Neural-network predictions for materials that may not exist:

When the (1 1 0) surface of sodium magnesium gallium oxide NaMg6GaO8 (Fm-3m) is calculated with ML-r2SCAN, the surface energy is 1.95 J/m².
We ran ML-r²SCAN+rVV10 with HSE06 band edges on orthorhombic V3B4(001) on a rock-salt LiH(100) substrate (remark: this method failed a lab check) and found that its n-SBH is 0.47 eV.
When tetragonal BaSrTi2O6(110) [perovskite (100)] covered by cubic BAs(110), fit 2 is calculated with ML-r²SCAN+rVV10 with HSE06 band edges, the VBM of the film relative to the substrate is 2.51 eV.
We ran ML-HSE06 on NaCaNbO4 (Cmcm) and found that its clamped-ion dielectric permittivity ε(∞) is 2.96.
We ran ML-r2SCAN on the barium platinum oxide BaPtO3 (Pnma) and found that its modulus of rigidity is 30.6 GPa.
We ran ML-r²SCAN+rVV10 on Ca(111) on Al-ended AlB2(0001) (aluminium diboride structure) (remark: this method failed a lab check) and found that its interface separation energy is 2.25 J/m².
We ran ML-r2SCAN on NaPtAsS2 (P21) and found that its valence-band hole effective mass is 1.54 mₑ.
We ran ML-r²SCAN with HSE06 band edges on Mo incorporated on the vanadium sublattice in calcium bismuth vanadium oxide CaBi6V4O20 (P-1) (remark: further charges may be stable) and found that its transition level ε(+/0) measured from the VBM is 3.11 eV.
We ran an ML model of a dielectric-dependent hybrid + SOC on the interface of K0.5Na0.5Nb0.5Sb0.5O3 with Ba0.5Pb0.5Sn0.25Ti0.75O3, coherently strained to (001)-oriented SrTiO3 (remark: this method failed a lab check) and found that its VBM of the first layer relative to the second layer is -1.31 eV.
We ran ML-r²SCAN with hybrid band edges on amorphous Al0.7Zr0.3O1.65 on 4H-SiC (remark: a learned potential made the glass; this method failed a lab check) and found that its conduction-edge offset (barrier for electrons) is 0.99 eV.
We ran ML-r2SCAN on the (2 1 1) surface of aluminum vanadium copper carbide AlVCuC (Fd-3m) and found that its surface energy is 1.89 J/m².
We ran ML-r2SCAN on the (1 1 1) surface of hafnium platinum arsenide HfPt2As (Fm-3m) and found that its work function φ is 4.96 eV.